Surrogate-model predictions

ML-predicted r²SCAN+rVV10 run on Pt (100)/Rb₂O (111) stack (remark: this method failed a lab check: work of separation) finished: work of separation W_sep = 0.91 J/m²
ML-predicted r²SCAN+rVV10 run on Sr₂B₂O₅ (101)/PbSb₂O₆ (101̄1) stack finished: work of separation W_sep = 1.05 J/m²